At the ML-r2SCAN+rVV10 level, amorphous Al53Zn24Bi23 oxide (remark: a learned potential made the glass) shows an energy of formation ΔE<sub>f</sub> of -2.42 eV/atom. According to ML-r2SCAN+rVV10, amorphous Hf45Zr28La27 oxynitride with 14% N (remark: a learned potential made the glass) has an energy of formation ΔE<sub>f</sub> of -3.43 eV/atom. According to ML-r2SCAN+rVV10, amorphous W55As28Si17 oxide (remark: a learned potential made the glass) has an energy of formation ΔE<sub>f</sub> of -2.13 eV/atom. At the ML-r2SCAN+rVV10 level, amorphous SiO<sub>2</sub>-HfO<sub>2</sub>-P<sub>2</sub>O<sub>5</sub> (molar ratio 60.9:30.4:8.7) (remark: a learned potential made the glass) shows an energy of formation ΔE<sub>f</sub> of -3.05 eV/atom. According to ML-r2SCAN+rVV10, amorphous Hf<sub>0.49</sub>Si<sub>0.33</sub>Al<sub>0.18</sub>O<sub>1.74</sub>N<sub>0.11</sub> (remark: a learned potential made the glass) has an energy of formation ΔE<sub>f</sub> of -3.23 eV/atom. According to ML-r2SCAN+rVV10, amorphous Te73Si27 oxide (remark: a learned potential made the glass) has an energy of formation ΔE<sub>f</sub> of -1.56 eV/atom. At the ML-r2SCAN+rVV10 level, amorphous Ga46Sn28In26 oxide (remark: a learned potential made the glass) shows an energy of formation ΔE<sub>f</sub> of -1.87 eV/atom. At the ML-r2SCAN level, Ni<sub>67</sub>Co<sub>23</sub>Si<sub>10</sub> glass (remark: a learned potential made the glass) shows an energy of formation ΔE<sub>f</sub> of -0.03 eV/atom. According to ML-r2SCAN+rVV10, amorphous Te<sub>50</sub>P<sub>35</sub>Nb<sub>15</sub> (remark: a learned potential made the glass) has an energy of formation ΔE<sub>f</sub> of -0.06 eV/atom. According to ML-r2SCAN+rVV10, amorphous Sb<sub>62</sub>Te<sub>22</sub>Se<sub>16</sub> (remark: a learned potential made the glass) has an energy of formation ΔE<sub>f</sub> of 0.02 eV/atom. According to ML-r2SCAN+rVV10, amorphous Y<sub>48</sub>Te<sub>39</sub>Ag<sub>7</sub>Ge<sub>6</sub> (remark: a learned potential made the glass) has an energy of formation ΔE<sub>f</sub> of -1.04 eV/atom. At the ML-r2SCAN+rVV10 level, amorphous Te<sub>69</sub>Ge<sub>21</sub>Sn<sub>10</sub> (remark: a learned potential made the glass) shows an energy of formation ΔE<sub>f</sub> of 0.03 eV/atom. According to ML-r2SCAN+rVV10, amorphous Mg86Se9Hf5 oxide (remark: a learned potential made the glass) has an energy of formation ΔE<sub>f</sub> of -2.86 eV/atom. According to ML-r2SCAN+rVV10, amorphous Bi31Ta29Ge27Zr13 oxide (remark: a learned potential made the glass) has an energy of formation ΔE<sub>f</sub> of -2.33 eV/atom. According to ML-r2SCAN+rVV10, amorphous Te<sub>53</sub>S<sub>23</sub>Lu<sub>20</sub>As<sub>4</sub> (remark: a learned potential made the glass) has an energy of formation ΔE<sub>f</sub> of -0.59 eV/atom. According to ML-r2SCAN+rVV10, amorphous C<sub>81</sub>N<sub>12</sub>B<sub>7</sub> (ρ = 3.281 g/cm³) (remark: a learned potential made the glass) has an energy of formation ΔE<sub>f</sub> of 0.44 eV/atom.